Estimated by a model fitted to DFT

α-Al2O3 in R-3c, Be_Al-F_O pair by ML-estimated HSE06 (remark: shallow levels aren't counted) → transition level above valence band (+2/+1) 0.39 eV
rutile TiO2 in P42/mnm, As on O's site next to a vacancy of O by estimated HSE06 (remark: shallow levels aren't counted) → transition level above valence band (+5/+3) 1.74 eV